Au1 Pd1 Zr2 (No. 123) was studied in ML-DFT (r2SCAN), where its ρ$_{0λ}$ product equals 8 ×10⁻¹⁶ Ω m².

Within ML-r²SCAN+rVV10, C10H18O4Pb (P-1) is found to have an estimated lowest direct bandgap of 4.7 eV.